Properties predicted by machine learning for real and hypothetical materials.

We ran ML-r²SCAN on melt-quenched amorphous Y–Si–Ti–O–N (29.4 at.% Y, 10.2 at.% Si, 1.2 at.% Ti, 43.1 at.% O and 16 at.% N) (remark: a learned potential made the glass) and found that its formation energy E_f is -3.0 eV/atom.

When melt-quenched amorphous AsTeSe (atomic ratio As:Te:Se = 38:35:27) is calculated with ML-r2SCAN+D3 (remark: a learned potential made the glass), the formation energy E_f is 0.1 eV/atom.